According to ML-r2SCAN with HSE06 band edges, a silver-for-lead substitution in Ti₄ZrPb₅O₁₅ in No. 35 (in the growth limit that most favours this defect) (remark: further charges may be stable) has a midgap formation energy of 0.42 eV. At the ML-r2SCAN with HSE06 band edges level, Eu on Sr's site in SrCN2 in R-3m (in the growth that favours it most) (remark: further charges may be stable) shows a midgap formation energy of 0.47 eV. According to ML-r2SCAN with HSE06 band edges, a zinc interstitial in K₂Zn(H₂P₂O₇)₂·2H₂O in No. 2 (in the growth limit that most favours this defect) (remark: further charges may be stable) has a midgap formation energy of 3.57 eV. At the ML-r2SCAN+rVV10 with HSE06 band edges level, a selenium interstitial in SnSe₂ in No. 14 (in the growth limit that most favours this defect) (remark: further charges may be stable) shows a midgap formation energy of 0.55 eV. At the ML-r2SCAN with HSE06 band edges level, an aluminum-for-silicon substitution in GaKSi in No. 194 (in the growth limit that most favours this defect) (remark: further charges may be stable) shows a midgap formation energy of 0.61 eV. At the ML model of the study of a defect (r2SCAN+rVV10, against HSE06's band edges) level, a calcium-for-selenium substitution in ZnMg₄Se₅ in No. 160 (remark: further charges may be stable) shows a defect formation energy E_f (EF at midgap, most favorable chemical potentials) of 2.92 eV. According to ML-r2SCAN with HSE06 band edges, a lanthanum-for-calcium substitution in Y₂CaO₄ in No. 62 (in the growth limit that most favours this defect) (remark: further charges may be stable) has a midgap formation energy of -1.54 eV. According to ML-r2SCAN with HSE06 band edges, a silver monovacancy in VAg₃Te₄ in No. 215 (in the growth limit that most favours this defect) (remark: further charges may be stable) has a midgap formation energy of 0.13 eV. At the ML model of the study of a defect (r2SCAN+rVV10, against HSE06's band edges, with one trapped carrier's self-interaction removed) level, a fluorine-for-sulfur substitution in TlKS₂ in No. 166 (remark: further charges may be stable) shows a defect formation energy E_f (EF at midgap, most favorable chemical potentials) of 0.24 eV. According to ML-r2SCAN with HSE06 band edges, an oxygen monovacancy in Nb₃Bi₇O₁₈ in No. 1 (in the growth limit that most favours this defect) (remark: further charges may be stable) has a midgap formation energy of -0.13 eV. At the ML-r2SCAN with HSE06 band edges level, a lanthanum-for-calcium substitution in Ca₃Se₂O in No. 9 (in the growth limit that most favours this defect) (remark: further charges may be stable) shows a midgap formation energy of -0.55 eV. At the ML model of the study of a defect (r2SCAN+rVV10, against HSE06's band edges, with one trapped carrier's self-interaction removed) level, hydrogen in an interstitial position in W₂NCl₉ in No. 14 (remark: further charges may be stable) shows a defect formation energy E_f (EF at midgap, most favorable chemical potentials) of -0.01 eV. At the ML model of the study of a defect (r2SCAN, against HSE06's band edges, with one trapped carrier's self-interaction removed) level, a strontium monovacancy in Sr₂Ge₇O₁₆ in No. 117 (remark: further charges may be stable) shows a defect formation energy E_f (EF at midgap, most favorable chemical potentials) of 3.15 eV. At the ML-r2SCAN with HSE06 band edges level, a lithium-for-lead substitution in PbInO₅SeF in No. 61 (in the growth limit that most favours this defect) (remark: further charges may be stable) shows a midgap formation energy of 0.78 eV. According to ML-r2SCAN with HSE06 band edges, a fluorine monovacancy in HfRbF₅ in No. 64 (in the growth limit that most favours this defect) (remark: further charges may be stable) has a midgap formation energy of -1.78 eV. At the ML model of the study of a defect (r2SCAN, against HSE06's band edges, with one trapped carrier's self-interaction removed) level, Ce on Ga's site in Ag2Ga2SeS3 in C2 (remark: further charges may be stable) shows a defect formation energy E_f (EF at midgap, most favorable chemical potentials) of 1.74 eV. According to ML-r2SCAN with HSE06 band edges, phosphorus on the oxygen site in ZnLaPO in No. 21 (in the growth limit that most favours this defect) (remark: further charges may be stable) has a midgap formation energy of 3.30 eV. According to an ML model of the study of a defect (r2SCAN, against HSE06's band edges, with one trapped carrier's self-interaction removed), a barium-for-magnesium substitution in CdMgO₂ in No. 26 (remark: further charges may be stable) has a defect formation energy E_f (EF at midgap, most favorable chemical potentials) of 1.76 eV. At the ML model of the study of a defect (r2SCAN+rVV10, against HSE06's band edges) level, P on Ge's site in Ag2HgGeTe2S2 in C2 (remark: further charges may be stable) shows a defect formation energy E_f (EF at midgap, most favorable chemical potentials) of 0.60 eV. At the ML-r2SCAN+rVV10 with HSE06 band edges level, a barium-for-potassium substitution in AgK₂Sb in No. 63 (in the growth limit that most favours this defect) (remark: further charges may be stable) shows a midgap formation energy of 0.35 eV. According to ML-r2SCAN with HSE06 band edges, an oxygen monovacancy in Al₂BaO₄ in No. 63 (in the growth limit that most favours this defect) (remark: further charges may be stable) has a midgap formation energy of -0.23 eV. According to ML-r2SCAN with HSE06 band edges, P on In's site in RuIn3 in P42/mnm (in the growth that favours it most) (remark: further charges may be stable) has a midgap formation energy of 0.88 eV. According to ML-r2SCAN+rVV10 with HSE06 band edges, an arsenic-for-tellurium substitution in Nb₂Te₇ in No. 14 (in the growth limit that most favours this defect) (remark: further charges may be stable) has a midgap formation energy of 0.43 eV. According to ML-r2SCAN+rVV10 with HSE06 band edges, interstitial S in Y3MnAlS7 in P63 (in the growth that favours it most) (remark: further charges may be stable) has a midgap formation energy of 1.56 eV. At the ML model of the study of a defect (r2SCAN+rVV10, against HSE06's band edges) level, interstitial H in Y2Se2O in R-3m (remark: further charges may be stable) shows a defect formation energy E_f (EF at midgap, most favorable chemical potentials) of 1.32 eV. According to ML-r2SCAN+rVV10 with HSE06 band edges, antimony on the zinc site in ZnGeSb₂ in No. 122 (in the growth limit that most favours this defect) (remark: further charges may be stable) has a midgap formation energy of 1.89 eV. At the ML model of the study of a defect (r2SCAN, against HSE06's band edges) level, an iron-for-scandium substitution in InScHo₆O₁₂ in No. 2 (remark: further charges may be stable) shows a defect formation energy E_f (EF at midgap, most favorable chemical potentials) of 0.36 eV. At the ML-r2SCAN with HSE06 band edges level, cadmium on the silicon site in CdCu₂SiS₄ in No. 60 (in the growth limit that most favours this defect) (remark: further charges may be stable) shows a midgap formation energy of 1.76 eV. At the ML-r2SCAN with HSE06 band edges level, an oxygen monovacancy in WTm₂O₆ in No. 13 (in the growth limit that most favours this defect) (remark: further charges may be stable) shows a midgap formation energy of -0.46 eV. At the ML-r2SCAN with HSE06 band edges level, zinc on the silicon site in AuZnAgSiS₄ in No. 160 (in the growth limit that most favours this defect) (remark: further charges may be stable) shows a midgap formation energy of 0.83 eV. At the ML model of the study of a defect (r2SCAN+rVV10, against HSE06's band edges) level, a boron-for-antimony substitution in BiSb₇Te₁₂ in No. 12 (remark: further charges may be stable) shows a defect formation energy E_f (EF at midgap, most favorable chemical potentials) of 1.60 eV. At the ML-r2SCAN with HSE06 band edges level, Si on N's site in SrNH in Pnma (in the growth that favours it most) (remark: further charges may be stable) shows a midgap formation energy of 5.38 eV.